Machine-learning estimates, not calculations

Task: estimate the ML-estimated r2SCAN result for interstitial Ca diffusion in AlAs [F-43m] (zinc-blende, charge +2).
Answer: migration energy 1.51 eV

Q: What does ML-HSE06 give for the Mg_Ga-P_Ga complex in wurtzite GaN [P63mc]?
A: The defect-pair binding energy for Mg_Ga(-1) + P_Ga(+2) → Mg_Ga–P_Ga(+1) is 1.06 eV.